Machine-learning estimates, not calculations

crystal  space group  system  theory  remark  result
SnO2  -  C_int [+2], rutile  ML-HSE06  -  migration enthalpy 1.39 eV
Y2O3  -  interstitial S, q = -2, bixbyite  ML-r2SCAN  -  migration barrier 1.66 eV
InGaZnO4  P2/m  complex of Ga on the Zn site and Ge replacing a Zn atom, an ordered alloy  ML-estimated HSE06  -  binding energy (positive if they attract) (Ga_Zn(+1) + Ge_Zn(+2) → Ga_Zn–Ge_Zn(+3)) -0.71 eV
zinc-blende ZnS  -  Na on Zn's site next to interstitial Ni  surrogate HSE06  shallow levels aren't counted  ε(0/-1) referenced to the valence band edge 1.95 eV
rutile GeO2  -  +3 state of the interstitial Pd atom  estimated r2SCAN  -  migration barrier 1.14 eV
monoclinic HfO2  -  B-on-Hf substitution directly beside Sc on the Hf sublattice  ML-predicted HSE06  shallow levels aren't counted  transition level for -2/-3 relative to the VBM 5.4 eV
zircon, ZrSiO4  -  complex of substitutional K on the Si site and an extra N atom between lattice sites at nearest-neighbour separation  estimated HSE06  shallow levels aren't counted  thermodynamic +1/0 level above the valence band 1.73 eV
low quartz (SiO2)  -  O_i defect directly beside Sc on the Si sublattice  surrogate HSE06  -  binding energy for all-neutral constituents 1.89 eV
bulk 2H-WSe2  -  Ga on W's site next to N on Se's site  surrogate HSE06  shallow levels aren't counted  thermodynamic 0/-1 level above the valence band 0.38 eV
diamond cubic Si  -  P_Si-Mn_i complex  surrogate HSE06  -  energy released by the reaction P_Si(+1) + Mn_i(0) + e⁻ → P_Si–Mn_i(0) 0.38 eV
zinc-blende InP  F-43m  Fe_In-Se_P complex  ML-predicted HSE06  -  binding energy (positive if they attract) (Fermi level at mid-gap) 0.55 eV
β-Si3N4  -  complex of the C interstitial and an extra Li atom between lattice sites at nearest-neighbour separation  estimated HSE06  -  binding energy (positive if they attract) (C_i(0) + Li_i(+1) → C_i–Li_i(+1)) 0.73 eV